Estimated by a model fitted to DFT

Within surrogate r2SCAN+rVV10, the Hf3AlN(001)/Zr(10-10) interface is found to have an interface separation energy of 3.7 J/m^2.
Within surrogate r2SCAN+rVV10, Y(0001) on NbN(001) (rock salt structure) (remark: this method has passed no lab check, and failed one on pairs that react) is found to have a work of interfacial separation per unit area of 2.68 J/m^2.